Surrogate-model predictions for materials that may not exist (not first-principles results)

[ML-DFT (r2SCAN)] YAgS2 in Imma: ε∞ (r2SCAN) = 6.93
[ML-r2SCAN with HSE06 band edges] AGS in P21/c, fluorine-for-sulfur substitution (F_S), in the growth that favours it most (remark: further charges may be stable): formation energy for EF in the middle of the band gap = 1.03 eV
[ML-DFT (r2SCAN)] La2Cu3Ga in Imm2: ΔEf = -0.31 eV atom⁻¹
[ML-HSE06+D3] CeBiO3 in Amm2: estimated bandgap energy = 1.53 eV
[ML-r2SCAN+rVV10 with HSE06 band edges] Ir(111) on Si2N2O(110) (sinoite structure): Schottky barrier Φn = 4.56 eV
[an ML model of the study of a defect (r2SCAN, against HSE06's band edges)] AlHf2TaO8 in P2, nickel interstitial defect (Ni_i) (remark: further charges may be stable): energy of formation of the defect with the Fermi energy at the gap centre, in the growth limit that favours it = 1.08 eV
[ML-hybrid DFT (HSE06)] B2OSF2 in P63/m: estimated bandgap energy = 5.70 eV
[ML-r2SCAN+U+rVV10] Rb2WI2Cl4 in I4/mmm: electron effective mass = 3.5 m_e